Crystal & Symmetry & System & Functional & Ionization potential (IP) [eV] \\
\hline
Ca4Hf3S10 & I4/mmm & (114) surface & ML-r²SCAN+rVV10 & 5.4 \\
(110) Y2OF4 surface & C2/c & - & ML-r2SCAN & 7.2 \\
(100) calcium bromide surface & Fd-3m & - & ML-r²SCAN+U+rVV10 & 7.2 \\
(0001) AcMgReO6 surface & P312 & - & ML-r2SCAN & 5.1 \\
(10-10) Ca3Ga3NbMn2O14 surface & P321 & - & ML-r2SCAN & 6.5 \\
(001) CdSb2Se2S2 surface & Pnma & - & ML-r²SCAN+D4 & 5.7 \\
Ti3Sn2W2O16 & Aea2 & (100) surface & ML-r²SCAN+rVV10 & 7.9 \\
BiF3 & Immm & (110) surface & ML-r2SCAN & 8.1 \\
(110) Rb2La(NO3)5·2H2O surface & Fdd2 & - & ML-r2SCAN & 7.1 \\
(11-22) cadmium metaarsenate surface & P6_3/mcm & - & ML-r²SCAN+rVV10 & 7.8 \\
(001) lead fluoroberyllate surface & Pnma & - & ML-r²SCAN+rVV10 & 8.2 \\
(100) ZrGe8Si3Se24 surface & C2 & - & ML-r²SCAN+rVV10 & 5.8 \\